Approximate values from a learned model for materials that may not exist:

When Ga12SbN4P7 (Cm) is calculated with ML-HSE06, the estimated bandgap is 0.84 eV.
We ran ML-r2SCAN+rVV10 with HSE06 band edges on Sn(100) in contact with fluorite-structured CaF2(110) and found that its Schottky barrier Φn is 4.35 eV.